Learned estimates of DFT results for materials that may not exist (not calculations)

PbBaSi₂O₆ [Cmcm, No. 63] was studied in ML-r²SCAN, where its optical permittivity ε_opt equals 3.19.
Within ML-r²SCAN, EuNa₂BaH₆ [Pnma, No. 62] is found to have a total (electronic + ionic) dielectric constant of 12.4.
Within ML-r²SCAN+rVV10, amorphous Zr38W36Ge26 oxide (remark: a learned potential made the glass) is found to have an E of 58 GPa.
Al₅AgLa [P4/mmm, No. 123] was studied in ML-r²SCAN+rVV10, where its B_0 equals 77 GPa.
a film of AlInP₂(100) [P4̄m2] [zincblende (110)] on GeSb₂Te₄(0001) [R3̄m] was studied in ML-r²SCAN+rVV10 with HSE06 band edges, where its VBO (AlInP₂ relative to GeSb₂Te₄) equals -0.65 eV.
a film of BaZnO₂(0001) [P3₁21] on SnO₂(100) [P4₂/mnm] was studied in ML-r²SCAN+rVV10 with HSE06 band edges, where its VBO (BaZnO₂ relative to SnO₂) equals 1.71 eV.
Within ML-DD-RSH-CAM, a Te vacancy (V_{Te}) in La₂O₂Te [I4/mmm, No. 139] (remark: further charges may be stable) is found to have a transition level ε(0/+) measured from the VBM of 2.56 eV.
Within ML-r²SCAN with HSE06 band edges, interstitial Te (Teᵢ) in Sr₂TeF₂ [I4/mmm, No. 139] (in the growth that favours it most) (remark: further charges may be stable) is found to have a midgap formation energy of 2.38 eV.
YNiSb(110) [F4̄3m] with a SnTe(110) [Fm3̄m] overlayer, coincidence cell 3 was studied in ML-r²SCAN+rVV10 (remark: this method failed a lab check), where its work of separation equals 1.51 J/m².
a (001)-oriented Sr₅O₁₀As₂ surface [P2₁, No. 4] was studied in ML-r²SCAN, where its ionisation energy equals 3.88 eV.
Hg5In2S8 [C2] was studied in ML-r²SCAN, where its formation energy from the elements equals -0.40 eV per atom.
Within ML-RPBE, a (001)-oriented Mn₇Pd₅ surface [C2/m, No. 12] is found to have a RPBE adsorption energy of O of -0.46 eV.
Within ML-HSE06, a (100)-oriented Ta₃NaO₈ surface [Ibam, No. 72] (from the bulk band edges) is found to have an ionisation energy of 8.26 eV.
Cu₃NbSe₄(110) [P4̄3m] with a TiAl(110) [P4/mmm] overlayer was studied in ML-r²SCAN+rVV10 (remark: this method failed a lab check), where its work of separation equals 1.64 J/m².
Within ML-r²SCAN+rVV10, RbTl₂NaBr₄ [P2/m, No. 10] is found to have a predicted E_g of 3.21 eV.
Within ML-r²SCAN, Tl₁₂Si₅O₁₆ [I4̄3m, No. 217] is found to have an optical permittivity ε_opt of 4.70.
Within ML-r²SCAN, the (100) surface of InPSeS3 [P1] is found to have an ionisation energy of 6.39 eV.
Within ML-r²SCAN, K3HTe [P63/mmc] is found to have a B_0 of 15.1 GPa.
The (120) surface of Gd2PbW4O19 [Pna21] (from the bulk band edges) was studied in ML-HSE06, where its ionisation energy equals 8.85 eV.
Within ML-r²SCAN, Ag2CaBaSb2 [P4bm] is found to have an effective mass of holes of 0.227 m_0.
BL AsI₃ was studied in ML-r²SCAN+rVV10 (remark: this method failed a lab check), where its work of separation equals 0.209 J/m².
Within ML-HSE06, amorphous Mg48Y43Te9 oxide (remark: a learned potential made the glass) is found to have a predicted band gap including tail states of 4.37 eV.
Within ML-r²SCAN and HSE06, DyO₄N [Pcca, No. 54] is found to have an optical permittivity ε_opt of 3.15.
Zn2GaPN4 [Pnma] was studied in ML-HSE06, where its predicted E_g equals 3.72 eV.